{"compound": "tetragonal CuAu(101)/cubic InAs(110) interface", "method": "ML-r²SCAN+rVV10", "remark": "this method failed a lab check", "W_sep [J/m²]": 1.34}
{"compound": "tetragonal InGaP2(100) [zincblende (110)]/cubic AgCl(110) interface", "method": "ML-r²SCAN+rVV10", "remark": "this method failed a lab check", "W_sep [J/m²]": 1.26}
{"compound": "α-SrBr2(001)/hexagonal WC(10-10) interface", "method": "ML-r²SCAN+rVV10", "remark": "this method failed a lab check", "W_sep [J/m²]": 0.41}
{"compound": "tetragonal InGaAs2(100) [zincblende (110)]/tetragonal XeF2(101) interface", "method": "ML-r²SCAN+rVV10", "remark": "this method failed a lab check", "W_sep [J/m²]": 1.63}
{"compound": "tetragonal TiAl3(001)/monoclinic TaON(100) interface", "method": "ML-r²SCAN+rVV10", "remark": "this method failed a lab check", "W_sep [J/m²]": 2.52}
{"compound": "hexagonal WC(10-10)/face-centered cubic Al(100) interface", "method": "ML-r²SCAN+rVV10", "remark": "this method failed a lab check", "W_sep [J/m²]": 3.88}
{"compound": "I-4 Cu2ZnSnS4(001) on Pmmn Ag3Sn(001)", "method": "ML-r²SCAN+rVV10", "remark": "this method failed a lab check", "W_sep [J/m²]": 1.17}
{"compound": "D0a Cu3Al(001)/tetragonal TiH2(112) interface", "method": "ML-r²SCAN+rVV10", "remark": "this method failed a lab check", "W_sep [J/m²]": 2.21}